# Properties predicted by machine learning for known or invented materials

With ML-r2SCAN, we obtain for a-Zr0.64Ge0.36 (remark: a learned potential made the glass) a formation energy of -0.6 eV/atom.

Calculations on a-Zr0.54Se0.46 with ML-r2SCAN+rVV10 (remark: a learned potential made the glass) yield a formation energy of -1.2 eV/atom.

With ML-r2SCAN+rVV10, we obtain for amorphous silicon boron aluminum oxynitride (Si0.63B0.28Al0.09O0.575N0.827) (remark: a learned potential made the glass) a formation energy of -1.7 eV/atom.

Calculations on a-Ga0.85Mg0.15Ox with ML-r2SCAN+rVV10 (remark: a learned potential made the glass) yield a formation energy of -2.1 eV/atom.

With ML-r2SCAN+rVV10, we obtain for a-Ca0.3Hf0.29Na0.26H0.15 (1.835 g/cm3) (remark: a learned potential made the glass) a formation energy of 0.0 eV/atom.

Calculations on a-Ti0.58Bi0.32Y0.1O1.79 with ML-r2SCAN+rVV10 (remark: a learned potential made the glass) yield a formation energy of -2.8 eV/atom.

With ML-r2SCAN+rVV10, we obtain for amorphous As11Se82Te7 (remark: a learned potential made the glass) a formation energy of 0.1 eV/atom.

Calculations on a-Al0.48N0.35C0.09H0.08 (2.392 g/cm3) with ML-r2SCAN+rVV10 (remark: a learned potential made the glass) yield a formation energy of -1.2 eV/atom.

With ML-r2SCAN+rVV10, we obtain for amorphous Ta49Si26Bi15Ti10 oxide (remark: a learned potential made the glass) a formation energy of -2.8 eV/atom.

With ML-r2SCAN+rVV10, we obtain for a-Ta0.75Ga0.19Nb0.06O2.31 (remark: a learned potential made the glass) a formation energy of -2.9 eV/atom.

Calculations on a-Al0.38Si0.36B0.26O1.68 with ML-r2SCAN+rVV10 (remark: a learned potential made the glass) yield a formation energy of -2.9 eV/atom.

With ML-r2SCAN+rVV10, we obtain for a-Zr0.95Sr0.03H0.02 (2.377 g/cm3) (remark: a learned potential made the glass) a formation energy of 0.2 eV/atom.

Calculations on a-Ga0.45Te0.43S0.12 with ML-r2SCAN+rVV10 (remark: a learned potential made the glass) yield a formation energy of -0.4 eV/atom.

With ML-r2SCAN+rVV10, we obtain for a-Zr0.85P0.15Ox (remark: a learned potential made the glass) a formation energy of -3.5 eV/atom.

With ML-r2SCAN+rVV10, we obtain for a-Al0.71Y0.22Lu0.07Ox (remark: a learned potential made the glass) a formation energy of -3.4 eV/atom.

With ML-r2SCAN+rVV10, we obtain for amorphous Sn44Ga40In16 oxide (remark: a learned potential made the glass) a formation energy of -1.8 eV/atom.